Estimates from a network trained on simulations for known or invented materials (not simulated directly)

β-AlxIn1−xGaO3 (x = 0.5)/β-(AlxGa1−x)2O3 (x = 0.375) heterojunction grown on β-Al0.75In0.5Ga0.75O3(010) | an ML model of a dielectric-dependent hybrid with spin–orbit coupling (remark: this method failed a lab check) | ΔEv (β-Al0.5In0.5GaO3 relative to β-Al0.75Ga1.25O3): 0.1 eV
SrMn2Zn14Cu7 (space group P-1) | ML-r2SCAN | estimated band gap: 0.0 eV
gold palladium silicide Au3Pd20Si6 (space group Fm-3m), (111) slab | ML-RPBE | RPBE ΔE_ads(*H): -0.2 eV
pyrite-type zinc disulfide, (100) slab, from the bulk band edges | ML-r2SCAN | IP: 5.3 eV
Rb3Ba2NpO6 (space group Pbam), Np and Rb on each other's sites, charge: 0 | ML-r2SCAN | site-exchange energy for two neighboring atoms: 2.9 eV
sodium mercury oxide Na2HgO2 (space group I4/mmm), Cl-for-O substitution | ML-HSE06 (remark: further charges may be stable) | ε(-/0) − Ev: 2.5 eV
Ba0.5Pb0.5Hf0.5Ti0.5O3/BaSnO3 heterojunction grown on LaScO3(001) | an ML model of a dielectric-dependent hybrid with spin–orbit coupling (remark: this method failed a lab check) | ΔEc (BaSnO3 relative to Ba0.5Pb0.5Hf0.5Ti0.5O3): -1.3 eV
Mg2TeSe (space group I-42d), Te monovacancy | ML-r2SCAN+rVV10 with HSE06 band edges (remark: further charges may be stable) | ε(-/0) − Ev: 3.1 eV